Surrogate-model predictions

{"compound": "4H-SiC", "space_group": "P63mc", "system": "Bi on C's site next to N on C's site", "method": "surrogate HSE06", "binding energy of the complex ((Bi_{C}-N_{C}) (q = 0) from Bi_{C} (q = -1) + N_{C} (q = +1), isolated defects minus complex) [eV]": 0.81}
{"compound": "HfO2", "space_group": "Pca21, No. 29", "system": "Si diffusing interstitially, polar orthorhombic, charge state +2", "method": "ML-r²SCAN", "migration barrier [eV]": 1.62}
{"compound": "ZrO2", "space_group": "P21/c, No. 14", "system": "W diffusing interstitially, monoclinic, charge state +3", "method": "ML-r²SCAN", "migration barrier [eV]": 2.65}
{"compound": "sapphire (Al2O3)", "system": "S–Ca complex (SO–CaAl)", "method": "ML-HSE06", "binding energy of the complex (E_F at the CBM, isolated defects minus complex) [eV]": 0.15}
{"compound": "GaN", "system": "O–La complex (O_{i}–La_{Ga})", "method": "ML-HSE06", "remark": "shallow levels aren't counted", "(0/2-) charge transition level above the VBM [eV]": 2.45}
{"compound": "cubic In2O3", "system": "Li–Ga complex (Li_{i}–Ga_{In})", "method": "surrogate HSE06", "binding energy of the complex (E_F at midgap, isolated defects minus complex) [eV]": 0.21}
{"compound": "low quartz (SiO2)", "system": "O–Ag complex (O_{i}–Ag_{Si})", "method": "surrogate HSE06", "remark": "shallow levels aren't counted", "(-/2-) charge transition level above the VBM [eV]": 3.82}
{"compound": "AlN", "system": "O–C complex (ON–CAl)", "method": "ML-estimated HSE06", "remark": "shallow levels aren't counted", "(+/0) charge transition level below the CBM [eV]": 2.29}
{"compound": "Ga2O3", "space_group": "C2/m, No. 12", "system": "N diffusing interstitially, β-phase, charge state 0", "method": "surrogate r²SCAN", "migration barrier [eV]": 1.25}